Surrogate-model predictions

estimated r2SCAN+rVV10 predicts that Pm-3m RuAl(110) on R-3 In6WO12(12-3-1) (remark: this method failed a lab check: work of separation) has a work of separation of 2.46 J/m². estimated r2SCAN+rVV10 gives Ti3SiC2(10-12) (P63/mmc) on top of NbRu(101) (P4/mmm) a work of separation of 4.18 J/m². estimated r2SCAN+rVV10 predicts that LaAlO3(10-14) (R-3c) on top of NdB3O6(10-1) (C2/c) has a work of separation of 1.18 J/m². estimated r2SCAN+rVV10 predicts that I4/mcm Co2B(101) on Fm-3m Pt(100) has a work of separation of 4.71 J/m².